# Values estimated by a neural network for real and hypothetical materials (not first-principles results)

formula  theory  remark  result
β-AlGaO3/β-Ga2O3 on β-Al0.5In0.25Ga1.25O3(001)  an ML model of a dielectric-dependent hybrid+SOC  this method failed a lab check  CBM of β-Ga2O3 relative to β-AlGaO3 -0.89 eV
BaSn0.25Ti0.75O3–Sr0.5Pb0.5Zr0.5Hf0.5O3 heterointerface, (001) orientation, at the in-plane lattice constant of Sr0.5Ca0.5Zr0.25Ti0.75O3  an ML model of a dielectric-dependent hybrid+SOC  this method failed a lab check  CBM of Sr0.5Pb0.5Zr0.5Hf0.5O3 relative to BaSn0.25Ti0.75O3 1.41 eV
PbSnO3–YLuO3 heterointerface, (001) orientation, at the in-plane lattice constant of PbTiO3  an ML model of a dielectric-dependent hybrid+SOC  this method failed a lab check  CBM of YLuO3 relative to PbSnO3 3.33 eV
β-Al0.25In0.5Ga1.25O3/β-AlIn0.5Ga0.5O3 on β-Ga2O3(001)  an ML model of a dielectric-dependent hybrid+SOC  this method failed a lab check  CBM of β-AlIn0.5Ga0.5O3 relative to β-Al0.25In0.5Ga1.25O3 0.32 eV
PbSnO3–KSbO3 heterointerface, (001) orientation, at the in-plane lattice constant of SrTiO3  an ML model of a dielectric-dependent hybrid+SOC  this method failed a lab check  CBM of KSbO3 relative to PbSnO3 -2.61 eV
β-(In0.25Ga0.75)2O3–β-(Al0.75In0.25)2O3 heterointerface, (001) orientation, at the in-plane lattice constant of β-Al0.25Ga1.75O3  an ML model of a dielectric-dependent hybrid+SOC  this method failed a lab check  CBM of β-Al1.5In0.5O3 relative to β-In0.5Ga1.5O3 1.15 eV
BiGaO3–LaAlO3 heterointerface, (001) orientation, at the in-plane lattice constant of SrTiO3  an ML model of a dielectric-dependent hybrid+SOC  this method failed a lab check  CBM of LaAlO3 relative to BiGaO3 1.32 eV
LaLuO3/Ba0.5Pb0.5SnO3 on AgNbO3(001)  an ML model of a dielectric-dependent hybrid+SOC  this method failed a lab check  CBM of Ba0.5Pb0.5SnO3 relative to LaLuO3 -3.81 eV
BiInO3/SrHfO3 on CaZrO3(001)  an ML model of a dielectric-dependent hybrid+SOC  this method failed a lab check  CBM of SrHfO3 relative to BiInO3 1.66 eV
BiAlO3–PbSn0.5Ti0.5O3 heterointerface, (001) orientation, at the in-plane lattice constant of BaSn0.5Ge0.5O3  an ML model of a dielectric-dependent hybrid+SOC  this method failed a lab check  CBM of PbSn0.5Ti0.5O3 relative to BiAlO3 0.74 eV
β-Al1.25In0.5Ga0.25O3–β-Al0.5In0.25Ga1.25O3 heterointerface, (001) orientation, at the in-plane lattice constant of β-Ga2O3  an ML model of a dielectric-dependent hybrid+SOC  this method failed a lab check  CBM of β-Al0.5In0.25Ga1.25O3 relative to β-Al1.25In0.5Ga0.25O3 -0.24 eV
KTaO3–LaGa0.25Sc0.75O3 heterointerface, (001) orientation, at the in-plane lattice constant of KSbO3  an ML model of a dielectric-dependent hybrid+SOC  this method failed a lab check  CBM of LaGa0.25Sc0.75O3 relative to KTaO3 2.73 eV
NaTaO3–SrHf0.25Sn0.75O3 heterointerface, (001) orientation, at the in-plane lattice constant of LaAl0.5Sc0.5O3  an ML model of a dielectric-dependent hybrid+SOC  this method failed a lab check  CBM of SrHf0.25Sn0.75O3 relative to NaTaO3 0.98 eV
KNb0.5Sb0.5O3–SrHfO3 heterointerface, (001) orientation, at the in-plane lattice constant of Ba0.5Pb0.5Sn0.5Ti0.5O3  an ML model of a dielectric-dependent hybrid+SOC  this method failed a lab check  CBM of SrHfO3 relative to KNb0.5Sb0.5O3 1.98 eV
K0.5Na0.5SbO3–Ba0.5Pb0.5TiO3 heterointerface, (001) orientation, at the in-plane lattice constant of KNbO3  an ML model of a dielectric-dependent hybrid+SOC  this method failed a lab check  CBM of Ba0.5Pb0.5TiO3 relative to K0.5Na0.5SbO3 1.94 eV
Ba0.5Ca0.5Zr0.5Hf0.5O3–Na0.5Ag0.5TaO3 heterointerface, (001) orientation, at the in-plane lattice constant of PbZr0.75Ti0.25O3  an ML model of a dielectric-dependent hybrid+SOC  this method failed a lab check  CBM of Na0.5Ag0.5TaO3 relative to Ba0.5Ca0.5Zr0.5Hf0.5O3 -1.52 eV
β-AlInO3–β-(Al0.25Ga0.75)2O3 heterointerface, (−201) orientation, at the in-plane lattice constant of β-Al0.75In0.25GaO3  an ML model of a dielectric-dependent hybrid+SOC  this method failed a lab check  CBM of β-Al0.5Ga1.5O3 relative to β-AlInO3 -0.01 eV
SrSnO3–Ba0.5Pb0.5SnO3 heterointerface, (001) orientation, at the in-plane lattice constant of Ba0.5Pb0.5HfO3  an ML model of a dielectric-dependent hybrid+SOC  this method failed a lab check  CBM of Ba0.5Pb0.5SnO3 relative to SrSnO3 -0.53 eV
β-Al1.25In0.5Ga0.25O3/β-Al0.75In0.5Ga0.75O3 on β-Al0.75In0.25GaO3(010)  an ML model of a dielectric-dependent hybrid+SOC  this method failed a lab check  CBM of β-Al0.75In0.5Ga0.75O3 relative to β-Al1.25In0.5Ga0.25O3 -0.45 eV
β-(In0.125Ga0.875)2O3–β-Al1.25In0.5Ga0.25O3 heterointerface, (−201) orientation, at the in-plane lattice constant of β-Ga2O3  an ML model of a dielectric-dependent hybrid+SOC  this method failed a lab check  CBM of β-Al1.25In0.5Ga0.25O3 relative to β-In0.25Ga1.75O3 0.67 eV
LaGaO3–BaSn0.25Ti0.75O3 heterointerface, (001) orientation, at the in-plane lattice constant of GdScO3  an ML model of a dielectric-dependent hybrid+SOC  this method failed a lab check  CBM of BaSn0.25Ti0.75O3 relative to LaGaO3 -2.06 eV
β-(Al0.75In0.25)2O3–β-Al1.25In0.25Ga0.5O3 heterointerface, (010) orientation, at the in-plane lattice constant of β-Ga2O3  an ML model of a dielectric-dependent hybrid+SOC  this method failed a lab check  CBM of β-Al1.25In0.25Ga0.5O3 relative to β-Al1.5In0.5O3 -0.06 eV
LaGaO3–CaZr0.75Sn0.25O3 heterointerface, (001) orientation, at the in-plane lattice constant of SrTiO3  an ML model of a dielectric-dependent hybrid+SOC  this method failed a lab check  CBM of CaZr0.75Sn0.25O3 relative to LaGaO3 0.41 eV
β-Al0.5In0.5GaO3/β-Al0.75Ga1.25O3 on β-Al0.75Ga1.25O3(010)  an ML model of a dielectric-dependent hybrid+SOC  this method failed a lab check  CBM of β-Al0.75Ga1.25O3 relative to β-Al0.5In0.5GaO3 1.01 eV
Sr0.5Ca0.5TiO3–BaSnO3 heterointerface, (001) orientation, at the in-plane lattice constant of LaGaO3  an ML model of a dielectric-dependent hybrid+SOC  this method failed a lab check  CBM of BaSnO3 relative to Sr0.5Ca0.5TiO3 -0.67 eV
K0.5Ag0.5Nb0.5Sb0.5O3/KNbO3 on LaScO3(001)  an ML model of a dielectric-dependent hybrid+SOC  this method failed a lab check  CBM of KNbO3 relative to K0.5Ag0.5Nb0.5Sb0.5O3 -0.97 eV
SrZrO3/Ba0.5Ca0.5Hf0.25Sn0.75O3 on KTaO3(001)  an ML model of a dielectric-dependent hybrid+SOC  this method failed a lab check  CBM of Ba0.5Ca0.5Hf0.25Sn0.75O3 relative to SrZrO3 -0.86 eV
CaSn0.5Ge0.5O3–KTaO3 heterointerface, (001) orientation, at the in-plane lattice constant of LSAT  an ML model of a dielectric-dependent hybrid+SOC  this method failed a lab check  CBM of KTaO3 relative to CaSn0.5Ge0.5O3 -0.74 eV
PbHf0.25Ti0.75O3–Sr0.5Pb0.5TiO3 heterointerface, (001) orientation, at the in-plane lattice constant of Ba0.5Sr0.5TiO3  an ML model of a dielectric-dependent hybrid+SOC  this method failed a lab check  CBM of Sr0.5Pb0.5TiO3 relative to PbHf0.25Ti0.75O3 0.14 eV
β-Ga2O3–β-(Al0.625Ga0.375)2O3 heterointerface, (001) orientation, at the in-plane lattice constant of β-Al1.25Ga0.75O3  an ML model of a dielectric-dependent hybrid+SOC  this method failed a lab check  CBM of β-Al1.25Ga0.75O3 relative to β-Ga2O3 1.24 eV
β-Al0.5In0.25Ga1.25O3–β-Sc2O3 heterointerface, (001) orientation, at the in-plane lattice constant of β-Ga2O3  an ML model of a dielectric-dependent hybrid+SOC  this method failed a lab check  CBM of β-Sc2O3 relative to β-Al0.5In0.25Ga1.25O3 1.14 eV
β-Al1.5Ga0.5O3/β-Al1.25Ga0.75O3 on β-Al0.25Ga1.75O3(010)  an ML model of a dielectric-dependent hybrid+SOC  this method failed a lab check  CBM of β-Al1.25Ga0.75O3 relative to β-Al1.5Ga0.5O3 -0.18 eV